Neural-network predictions for possibly hypothetical materials (not simulated directly).

Q: What does ML-r2SCAN+U give for NaFeTeSeO8 (C2/m) (at 300 K)?
A: The lattice thermal conductivity in 100 nm grains is 3.3 W/(m K).

Task: estimate the ML-r2SCAN result for La4PN3 (P63/mmc) (at 300 K).
Answer: lattice thermal conductivity in 100 nm grains 2.5 W/(m K)

Task: estimate the ML-r2SCAN result for BaLaZnRuO6 (P1) (at 300 K).
Answer: lattice thermal conductivity in 100 nm grains 1.9 W/(m K)

Q: What does ML-r2SCAN give for AgSrPO4 (P31c) (at 300 K)?
A: The lattice thermal conductivity in 100 nm grains is 0.9 W/(m K).

Task: estimate the ML-r2SCAN result for BaRuTeO6 (P-31c) (at 300 K).
Answer: lattice thermal conductivity in 100 nm grains 3.7 W/(m K)

Q: What does ML-r2SCAN give for AISe (AgInSe2) (I-42d) (at 300 K)?
A: The lattice thermal conductivity in 100 nm grains is 0.5 W/(m K).

Task: estimate the ML-r2SCAN result for BaP2 (P43212) (at 300 K).
Answer: lattice thermal conductivity in 100 nm grains 0.8 W/(m K)

Task: estimate the ML-r2SCAN result for Rb2TiH5 (P4/mmm) (at 300 K).
Answer: lattice thermal conductivity in 100 nm grains 2.5 W/(m K)

Q: What does ML-r2SCAN give for beta-magnesium pyrovanadate (at 300 K)?
A: The lattice thermal conductivity in 100 nm grains is 2.2 W/(m K).

Task: estimate the ML-r2SCAN result for LaY(AsO4)2 (I-4) (at 300 K).
Answer: lattice thermal conductivity in 100 nm grains 4 W/(m K)

Task: estimate the ML-r2SCAN result for ferric fluoride (FeF3) (Pnma) (at 300 K).
Answer: lattice thermal conductivity in 100 nm grains 4.1 W/(m K)

Q: What does ML-r2SCAN+U give for PrTi2MnSiO9 (C2/m) (at 300 K)?
A: The lattice thermal conductivity in 100 nm grains is 3.3 W/(m K).

Task: estimate the ML-r2SCAN result for AcSnSbO2 (Cmcm) (at 300 K).
Answer: lattice thermal conductivity in 100 nm grains 2.4 W/(m K)

Task: estimate the ML-r2SCAN result for Ca2Ge3O8 (C2/m) (at 300 K).
Answer: lattice thermal conductivity in 100 nm grains 5 W/(m K)

Q: What does ML-r2SCAN+U give for CdZnCoF6 (P-31c) (at 300 K)?
A: The lattice thermal conductivity in 100 nm grains is 3.3 W/(m K).

Q: What does ML-r2SCAN give for TlGaF6 (R-3) (at 300 K)?
A: The lattice thermal conductivity in 100 nm grains is 3.5 W/(m K).